Crystal	Space group	Theory	v<sub>m</sub> [km/s]
AgCuZrS3	Cmcm	ML-r2SCAN+rVV10	2.29
Sr3SbP	Pm-3m	ML-r2SCAN+rVV10	2.84
Ac12H18Dy2N2NiO20	P-1	ML-r2SCAN+U+rVV10	2.51
orthorhombic Hf<sub>4</sub>V<sub>2</sub>Ge<sub>5</sub>	No. 72	ML-r²SCAN	3.35
triclinic S<sub>16</sub>H<sub>16</sub>Sb<sub>2</sub>O<sub>4</sub>	No. 2	ML-r2SCAN+rVV10	1.88
trigonal CdBe<sub>3</sub>O<sub>4</sub>	No. 156	ML-r²SCAN	4.68
tetragonal Sc<sub>4</sub>LiZn<sub>5</sub>	No. 123	ML-r²SCAN	3.41
orthorhombic Sc<sub>2</sub>SiGa	No. 38	ML-r²SCAN	4.49
Hf2ZrCoCu2	P3	ML-r²SCAN	2.35
hexagonal W<sub>4</sub>GeSiC<sub>2</sub>	No. 187	ML-r²SCAN	3.23
orthorhombic CaIr<sub>2</sub>SnAs	No. 57	ML-r²SCAN	2.46
monoclinic La<sub>2</sub>Y<sub>13</sub>Sc<sub>9</sub>Ga<sub>3</sub>Ir<sub>4</sub>	No. 12	ML-r²SCAN	2.43